Estimated by a model fitted to DFT

1. bixbyite In2O3 in Ia-3, Y on In's site next to a vacancy of In: ML-HSE (remark: shallow levels aren't counted) charge-state transition level (0/+) under the CBM 1.75 eV
2. ferroelectric orthorhombic HfO2, As on the O site adjacent to N on the O site: estimated HSE (remark: shallow levels aren't counted) charge-state transition level (4+/6+) under the CBM 5.02 eV
3. monoclinic Ga2O3, F on the O site adjacent to a Cu interstitial defect: ML-HSE (remark: shallow levels aren't counted) charge-state transition level (2+/3+) under the CBM 2.72 eV
4. 4H-SiC in P63mc, interstitial Cl next to interstitial N: surrogate HSE (remark: shallow levels aren't counted) charge-state transition level (+/2+) under the CBM 2.38 eV
5. theta-Al2O3 in No. 12, C on the O site adjacent to Ga on the Al site: surrogate HSE (remark: shallow levels aren't counted) charge-state transition level (2+/3+) under the CBM 4.97 eV